Surrogate-model predictions

We ran surrogate r2SCAN+rVV10 on Sc(0001) on BaF2(111) (fluorite structure) (remark: this method failed a lab check: a work of adhesion's change between two substrates) and found that its interface separation energy is 0.93 J m⁻².
We ran surrogate r2SCAN+rVV10 on Fm-3m ScB12(111) on P63/mmc WB2(0001) and found that its work of separation per unit area is 8.59 J m⁻².
We ran surrogate r2SCAN+rVV10 on Ti<sub>2</sub>O(01-11) on top of Au(110) and found that its work of separation per unit area is 3 J m⁻².
We ran surrogate r2SCAN+rVV10 on W<sub>2</sub>C(111) on top of Ag<sub>3</sub>AsS<sub>4</sub>(010) (remark: this method failed a lab check: work of separation) and found that its work of separation per unit area is 2.56 J m⁻².
When NaInS<sub>2</sub>(10-11) on top of Na<sub>2</sub>Te(110) is calculated with surrogate r2SCAN+rVV10, the work of separation per unit area is 0.42 J m⁻².
We ran surrogate r2SCAN+rVV10 on Po(100) on top of Co<sub>2</sub>MnGa(100) and found that its work of separation per unit area is 2.03 J m⁻².
We ran surrogate r2SCAN+rVV10 on Cr<sub>5</sub>B<sub>3</sub>(112) on top of Mo<sub>2</sub>GaC(0001) and found that its work of separation per unit area is 5.59 J m⁻².
We ran surrogate r2SCAN+rVV10 on I-42d AgInTe2(001) on Pnnm CaBr2(010) and found that its work of separation per unit area is 0.38 J m⁻².
When Si-ended Mo<sub>3</sub>Si(110) with a La(001) overlayer is calculated with surrogate r2SCAN+rVV10 (remark: this method has passed no lab check, and failed one on pairs that react), the interface separation energy is 2.76 J m⁻².
We ran surrogate r2SCAN+rVV10 on Pm-3m NdCd(100) on P42/mnm CrO2(110) and found that its work of separation per unit area is 4.09 J m⁻².
When Fm-3m VN(100) on Fm-3m Ir(110) is calculated with surrogate r2SCAN+rVV10, the work of separation per unit area is 3.21 J m⁻².
When Dy(0001) on top of KNdS<sub>2</sub>(10-14) is calculated with surrogate r2SCAN+rVV10 (remark: this method failed a lab check: work of separation), the work of separation per unit area is 1.27 J m⁻².
We ran surrogate r2SCAN+rVV10 on Ama2 Sr2SnS4(010) on Cmc21 BaZnF4(010) and found that its work of separation per unit area is 0.58 J m⁻².
When Cd(10-11) on top of SrSn(111) is calculated with surrogate r2SCAN+rVV10, the work of separation per unit area is 1.2 J m⁻².
We ran surrogate r2SCAN+rVV10 on CuS<sub>2</sub>(100) on top of Pb<sub>2</sub>O<sub>3</sub>(10-1) (remark: this method failed a lab check: work of separation) and found that its work of separation per unit area is 0.55 J m⁻².
We ran surrogate r2SCAN+rVV10 on NbAs<sub>2</sub>(20-1) on top of Nb(100) and found that its work of separation per unit area is 3.96 J m⁻².
We ran surrogate r2SCAN+rVV10 on Li(110) on top of MnO(100) (remark: this method failed a lab check: work of separation) and found that its work of separation per unit area is 1.37 J m⁻².
When NbTe<sub>2</sub>(20-1) on top of ZrMo<sub>2</sub>(111) is calculated with surrogate r2SCAN+rVV10, the work of separation per unit area is 2.21 J m⁻².
When La<sub>2</sub>BiO<sub>2</sub>(103) on top of PtSn(10-10) is calculated with surrogate r2SCAN+rVV10, the work of separation per unit area is 1.02 J m⁻².
When Sc(0001) on BeAl2O4(101) (olivine structure) is calculated with surrogate r2SCAN+rVV10 (remark: this method failed a lab check: a work of adhesion's change between two substrates), the interface separation energy is 2.32 J m⁻².
We ran surrogate r2SCAN+rVV10 on TiSi<sub>2</sub>(001) [Fddd] on top of PdTe<sub>2</sub>(0001) and found that its work of separation per unit area is 1.51 J m⁻².
When TaSi<sub>2</sub>(10-11) on top of TiAl<sub>3</sub>(101) is calculated with surrogate r2SCAN+rVV10, the work of separation per unit area is 3.25 J m⁻².
When Y<sub>5</sub>Si<sub>3</sub>(0001) on top of Ti(0001) is calculated with surrogate r2SCAN+rVV10, the work of separation per unit area is 3 J m⁻².
We ran surrogate r2SCAN+rVV10 on LaB<sub>6</sub>(111) on top of Sb<sub>2</sub>Te(0001) and found that its work of separation per unit area is 0.57 J m⁻².
We ran surrogate r2SCAN+rVV10 on Cu(001) on TiSi2(010) (C49 structure) (remark: this method has passed no lab check, and failed one on pairs that react) and found that its interface separation energy is 3.14 J m⁻².
We ran surrogate r2SCAN+rVV10 on P63/mmc Ti2AlC(0001) on P63/mmc NbSe2(0001) and found that its work of separation per unit area is 3.28 J m⁻².
We ran surrogate r2SCAN+rVV10 on Sn(110) on top of AlAs(110) (remark: this method failed a lab check: work of separation) and found that its work of separation per unit area is 0.81 J m⁻².
When SrBi<sub>2</sub>Ta<sub>2</sub>O<sub>9</sub>(100) on top of BaO(100) is calculated with surrogate r2SCAN+rVV10, the work of separation per unit area is 1.33 J m⁻².
When Pt(100) on top of YbIn(100) is calculated with surrogate r2SCAN+rVV10, the work of separation per unit area is 3.99 J m⁻².
We ran surrogate r2SCAN+rVV10 on PbSe(100) on top of BaS(100) and found that its work of separation per unit area is 0.81 J m⁻².
We ran surrogate r2SCAN+rVV10 on TiAl(101) on top of LiH(100) (remark: this method failed a lab check: work of separation) and found that its work of separation per unit area is 1.03 J m⁻².
When Mg<sub>2</sub>Si(110) on top of LaGaO<sub>3</sub>(100) is calculated with surrogate r2SCAN+rVV10, the work of separation per unit area is 1.64 J m⁻².